Estimates for ideal, clean interfaces

compound, theory, remark, result
TaGe2(10-11) (P6222)/Mo2GaC(0001) (P63/mmc) interface, surrogate r2SCAN+rVV10, -, ideal work of separation (W_sep) 4.21 J m-2
PtGe2(110) (Pnnm)/MgPd(100) (Pm-3m) interface, surrogate r2SCAN+rVV10, -, ideal work of separation (W_sep) 2.74 J m-2
SrTl(110) (Pm-3m)/SrY2O4(001) (Pnma) interface, surrogate r2SCAN+rVV10, this method failed a lab check: work of separation, ideal work of separation (W_sep) 1 J m-2
P63/mmc Nb2AlC(0001) on Fddd TiSi2(001), surrogate r2SCAN+rVV10, -, ideal work of separation (W_sep) 4.67 J m-2
Ga(001) (Cmce)/TiB(101) (Pnma) interface, surrogate r2SCAN+rVV10, -, ideal work of separation (W_sep) 3.43 J m-2
Ti2O(0001) (P-3m1)/TiW(110) (Fd-3m) [bcc (110)] interface, surrogate r2SCAN+rVV10, -, ideal work of separation (W_sep) 4.69 J m-2
TiN(100) (Fm-3m)/MgCl2(0001) (P-3m1) interface, surrogate r2SCAN+rVV10, this method failed a lab check: work of separation, ideal work of separation (W_sep) 0.4 J m-2
β-YF3-type YF3(010)–Ca(001) interface, surrogate r2SCAN+rVV10, this method failed a lab check: a work of adhesion's change between two substrates, separation work 0.73 J m-2
Li2Te(110) (Fm-3m)/CuInS2(110) (I-42d) interface, surrogate r2SCAN+rVV10, -, ideal work of separation (W_sep) 0.49 J m-2
B-type pentoxide-type Ta2O5(111)–Ba(110) interface, surrogate r2SCAN+rVV10, this method failed a lab check: a work of adhesion's change between two substrates, separation work 1.55 J m-2
P-31m Ta2N(0001) on P-3m1 CaI2(0001), surrogate r2SCAN+rVV10, this method failed a lab check: work of separation, ideal work of separation (W_sep) 0.24 J m-2
LaH2(110) (Fm-3m)/SiO2(100) (P41212) interface, surrogate r2SCAN+rVV10, this method failed a lab check: work of separation, ideal work of separation (W_sep) 2.6 J m-2